Surrogate-model predictions for real and hypothetical materials (not simulated directly).

ML-DFT (r2SCAN) run on Al₂SrO₄ in Ama2 finished: electron band mass = 0.46 m_0